A fitted model's guesses for possibly hypothetical materials (not calculations)

H12Mo12O6Zn [C222_1] by ML-r²SCAN+rVV10 shifted to the HSE06 gap → theoretical maximum power conversion efficiency of a 0.5 μm thick solar cell from direct absorption 17 %
AlBGe2O7 [P2_1/c] by ML-r²SCAN shifted to the HSE06 gap → theoretical maximum power conversion efficiency of a 0.5 μm thick solar cell from direct absorption 0 %